However they are worded, all statements below give machine-learned estimates of the named method's results, not calculations or measurements. Some random noise has been added.

For a system consisting of the Sn(100)/β-gallia-type Al2O3(100) stack with Cl at 8.2 atoms per nm² between the layers (remark: this method failed a lab check: a work of adhesion's change between two substrates), the surrogate r2SCAN+rVV10 relaxed separation work is 0.31 J/m2.
Within surrogate r2SCAN+rVV10, the work of separation (relaxed separated slabs minus the joined interface, per unit area, with the impurity on its preferred side) for delafossite-type PtCoO2(01-12) covered first with 4.3 atoms/nm² of N and then with Pd(001) (remark: this method has passed no lab check, and failed one on pairs that react) comes to about 1.58 J/m².
In surrogate r2SCAN+rVV10, the relaxed work of separation associated with the Pd(111)/VB(111) (CrB structure) interface with C at 9.5 atoms per nm² (remark: this method has passed no lab check, and failed one on pairs that react) is about 2.9 J/m2.
Result for the TiAl(101)/rutile-type IrO2(100) junction incorporating Mg at an areal density of 12.7 nm^-2 (remark: this method has passed no lab check, and failed one on pairs that react), surrogate r2SCAN+rVV10 level, interfacial work of separation (both surfaces relaxed, impurity retained by the one that binds it more strongly): 3.0 J/m2.
For Fe(110) on ZrO2(001) (baddeleyite structure) with 2/3 ML of Mn between them (remark: this method failed a lab check: a work of adhesion's change between two substrates), the work of separation (relaxed separated slabs minus the joined interface, per unit area, with the impurity on its preferred side) at the surrogate r2SCAN+rVV10 level of theory is 2.5 J/m².
[surrogate r2SCAN+rVV10] The relaxed work of separation (impurity left on the energetically preferred surface) for the interface between Pb(111) and scheelite-type HfGeO4(112) containing Mn at a coverage of 1.50 ML (remark: this method failed a lab check: a work of adhesion's change between two substrates) is 1.6 J/m².
